These calculated values have been blurred a little, so none is exact.

Here the complex binding energy (neutral defects, energy released on pairing) for F_{O}–Mg_{Hf} in monoclinic HfO2 (P21/c) is given by approximate HSE06 as 5.1 eV.
Based on approximate HSE06, the complex binding energy (neutral defects, energy released on pairing) for Al on Ge's site next to Ga on Ge's site in rutile GeO2 (P42/mnm) is estimated at 0.42 eV.
For B_{Ga}–Mg_{Ga} in GaN, the approximate HSE06 complex binding energy (neutral defects, energy released on pairing) is about 0.52 eV.
If approximate HSE06 is used for Al_{Ga}–Sn_{Ga} in InGaZnO4 (P2/m, atomically ordered alloy), the resulting complex binding energy (neutral defects, energy released on pairing) is 0.26 eV.
Our approximate HSE06 estimate of the complex binding energy (neutral defects, energy released on pairing) for B_{Si}–P_{Si} in sinoite (Si2N2O) is about 5.1 eV.
